ZrSe₃(001) on a TiO₂(101) [P4₂/mnm] substrate by ML-r2SCAN+rVV10 (remark: this method failed a lab check) => work of separation 0.38 J m-2
PrPt₂(100) on a Si(100) substrate, fit 3 by ML-r2SCAN+rVV10 (remark: this method failed a lab check) => work of separation 3.24 J m-2
TiO₂(101) [I4₁/amd] on a Gd₂O₃(110) substrate by ML-r2SCAN+rVV10 (remark: this method failed a lab check) => work of separation 1.68 J m-2
I4/mmm NbPd3(001) on C2/m Al2O3(100) by ML-r2SCAN+rVV10 (remark: this method failed a lab check) => work of separation 1.14 J m-2
VTc(110) on a Ti₅Si₃(101̄0) substrate, fit 3 by ML-r2SCAN+rVV10 (remark: this method failed a lab check) => work of separation 5.05 J m-2
C2/m NbSb2(20-1) on R32 Ni3S2(10-11) by ML-r2SCAN+rVV10 (remark: this method failed a lab check) => work of separation 1.13 J m-2
NbB₂(101̄1) on a RbSmO₂(101̄4) substrate by ML-r2SCAN+rVV10 (remark: this method failed a lab check) => work of separation 1.01 J m-2
BaMgF₄(010) on a cubic GaN(111)A substrate, fit 2 by ML-r2SCAN+rVV10 (remark: this method failed a lab check) => work of separation 1.07 J m-2
P4/nmm ThOTe(001) on I23 Bi12GeO20(100) by ML-r2SCAN+rVV10 (remark: this method failed a lab check) => work of separation 0.37 J m-2
hexagonal MoS₂(0001) on a Fe₃Al(110) substrate by ML-r2SCAN+rVV10 (remark: this method failed a lab check) => work of separation 1.21 J m-2
Pt₂Si(100) on a Bi₂GeO₅(110) substrate, fit 2 by ML-r2SCAN+rVV10 (remark: this method failed a lab check) => work of separation 1.10 J m-2
SnSe₂(0001) on a Cu(100) substrate by ML-r2SCAN+rVV10 (remark: this method failed a lab check) => work of separation 1.76 J m-2
Ag(111) on a SrMoO₄(001) substrate by ML-r2SCAN+rVV10 (remark: this method failed a lab check) => work of separation 0.54 J m-2
Ni₃Sn₄(201̄) on a hexagonal NbN(101̄1) substrate by ML-r2SCAN+rVV10 (remark: this method failed a lab check) => work of separation 3.01 J m-2
CaS(100) on a NdGaO₃(100) substrate by ML-r2SCAN+rVV10 (remark: this method failed a lab check) => work of separation 0.90 J m-2
MgCN₂(112̄0) on a HfS₂(0001) substrate by ML-r2SCAN+rVV10 (remark: this method failed a lab check) => work of separation 0.29 J m-2
Co₂MnGe(110) on a hexagonal MoTe₂(0001) substrate by ML-r2SCAN+rVV10 (remark: this method failed a lab check) => work of separation 0.99 J m-2
ErMg(100) on a Ge(100) substrate by ML-r2SCAN+rVV10 (remark: this method failed a lab check) => work of separation 3.09 J m-2
LaOF(001) on a NdSF(001) substrate, fit 2 by ML-r2SCAN+rVV10 (remark: this method failed a lab check) => work of separation 1.45 J m-2
R-3m HgIn(11-20) on P4/nmm AcOCl(001) by ML-r2SCAN+rVV10 (remark: this method failed a lab check) => work of separation 0.32 J m-2
In(001) on a Tm₂O₂S(011̄1) substrate by ML-r2SCAN+rVV10 (remark: this method failed a lab check) => work of separation 0.52 J m-2
Pm-3m PrMg(100) on Pnnm RuAs2(101) by ML-r2SCAN+rVV10 (remark: this method failed a lab check) => work of separation 3.09 J m-2
Pt(110) on a NiSi₂(111) substrate by ML-r2SCAN+rVV10 (remark: this method failed a lab check) => work of separation 4.49 J m-2
P63/m Ca5P3O12F(11-20) on I-42m Cu2ZnSiTe4(110) by ML-r2SCAN+rVV10 (remark: this method failed a lab check) => work of separation 0.57 J m-2